Learned estimates of DFT results for known or invented materials (not simulated directly).

ML-r2SCAN with HSE06 band edges predicts that sulfur replacing phosphorus (SP) in InGaP2 (R3m, #160) (at the chemical potential limit most favorable to the defect) (remark: further charges may be stable) has a formation energy (E_F = E_g/2) of 0.12 eV.
ML-r²SCAN gives Tl2InAg4PF14 (P-1) a heat of formation of -2.07 eV/atom.
ML-r2SCAN+rVV10 with HSE06 band edges predicts that monolayer ZrS2 on NbS2 (remark: this method failed a lab check) has an n-type barrier height of 1.13 eV.
ML-r2SCAN+rVV10 gives Ba2In2O2Se3 (P2/m, #10) an incompressibility of 45.3 GPa.
an ML model of the study of adsorption in HSE06+D4 (starting from r2SCAN's structures) predicts that the (1 0 4) surface of Ba2LaB18 (P4/mmm, #123) has an adsorption energy ΔE_O calculated with HSE06+D4 of -1.88 eV.
ML-HSE gives hydrogen in an interstitial position (H(i)) in MgHgSe2 (P-4m2, #115) (remark: further charges may be stable) a (0/+) donor level above the valence band of 1.52 eV.
ML-HSE gives Na2CdF4 (Fd-3m, #227) a predicted E_g of 6.12 eV.
ML-r2SCAN+rVV10 with HSE06 band edges predicts that 1L ZrNCl contacted by ZrSiTe (remark: this method failed a lab check) has an n-type barrier height of 0.34 eV.
ML-r²SCAN gives BaMgGe2Si (I4mm, #107) a modulus of rigidity of 29.1 GPa.
ML-HSE gives Cs3CuCl5 (Ibam, #72) a predicted E_g of 2.29 eV.
ML-r2SCAN+rVV10 with HSE06 band edges predicts that a TiPtGe(100) (F-43m)/BaHfN2(001) (P4/nmm) heterostructure has a valence band offset of TiPtGe with respect to BaHfN2 of 0.91 eV.
ML-r2SCAN+rVV10 gives Na2Tl4Ag2Te7Se (P4/mcc, #124) a heat of formation of -0.34 eV/atom.